Task: estimate the ML-r²SCAN+rVV10 result for I1 In1 S1 (Pmmn, orthorhombic).
Answer: formation energy from the elements -0.7 eV/atom

Task: estimate the ML-r²SCAN+U result for Lu2 Mo4 O15 (P1, triclinic).
Answer: bulk modulus K 53 GPa

Task: estimate the ML-r²SCAN+U result for Sr7CaMn5Zr3O24 (C222).
Answer: conduction-band effective mass 0.6 mₑ

Task: estimate the ML-r2SCAN meta-GGA result for a single In ↔ Sr site swap in In2 Pt1 Sr1 (Cc, monoclinic) (charge: 0).
Answer: close anti-site pair energy 1.6 eV

Task: estimate the ML-r2SCAN meta-GGA result for the SiO2/Y3Zr interface (remark: a learned potential made the glass; this method failed a lab check).
Answer: effective work function 3.2 eV

Q: What does ML-HSE06 hybrid DFT give for the (10-14) surface of GaCr(BO3)2 (R-3) (from the bulk band edges)?
A: The VBM depth below vacuum is 8.5 eV.

Q: What does ML-r²SCAN+rVV10 give for a-Si0.74Y0.26O0.28N1.06 (remark: a learned potential made the glass)?
A: The mass density is 3.7 g cm⁻³.

Task: estimate the ML-r²SCAN+rVV10 result for P6_3/mmc Sm(0001) on a Pm-3m ScPd3(110) substrate, fit 3 (remark: this method failed a lab check).
Answer: W_sep 3.8 J/m^2

Q: What does ML-r2SCAN meta-GGA give for Rb2MoH12C10S3O6 (P2_1, monoclinic)?
A: The predicted band gap is 1.8 eV.

Q: What does ML-r2SCAN meta-GGA give for a neutral O vacancy defect in N1 O3 P2 Sc1 Th3 (P2_1/m, monoclinic) (O-rich chemical potentials)?
A: The defect formation enthalpy ΔH_f is 6.5 eV.

Task: estimate the ML-r2SCAN meta-GGA result for Hf3Ti3Be4Al6Cu8 (R-3m).
Answer: predicted band gap 0.0 eV

Task: estimate the ML-HSE06+D3 result for Ba1 Bi1 S3 (P2_12_12_1, orthorhombic).
Answer: formation energy from the elements -1.2 eV/atom

Task: estimate the ML-r2SCAN meta-GGA result for Nb in Ir at 550 K.
Answer: free energy of grain boundary segregation -0.3 eV

Task: estimate the ML-HSE06 hybrid DFT result for S3 Sb2(0001) (R-3c, rhombohedral) (from the bulk band edges).
Answer: VBM depth below vacuum 4.9 eV

Task: estimate the ML-HSE06 with spin–orbit coupling result for ZnTe/In0.875Ga0.125P0.75Sb0.25 on GaAs(001) (remark: this method failed a lab check).
Answer: valence band discontinuity ΔE_v (positive if higher in ZnTe) 0.0 eV

Q: What does ML-r²SCAN+rVV10 with HSE06 band edges give for a Fe(110) coating on TiO2-terminated SrTiO3(001) (cubic perovskite structure)?
A: The electron injection barrier is 0.2 eV.